Estimates for ideal, clean interfaces

With ML-estimated r²SCAN+rVV10, we obtain for HfH2(101) [I4/mmm]/Pt(110) [Fm-3m] an ideal work of separation of 4.64 J/m^2.

With ML-estimated r²SCAN+rVV10, we obtain for Sn(100)/Ru-terminated RuSi(111) (remark: this method has passed no lab check, and failed one on pairs that react) an ideal work of separation of 2.59 J/m^2.

With ML-estimated r²SCAN+rVV10, we obtain for Mo(111) [Im-3m]/CuAl(001) [C2/m] an ideal work of separation of 4.02 J/m^2.

Calculations on MgB2(10-11) [P6/mmm]/C(110) [Fd-3m] with ML-estimated r²SCAN+rVV10 (remark: this method failed a lab check: work of separation) yield an ideal work of separation of 3.35 J/m^2.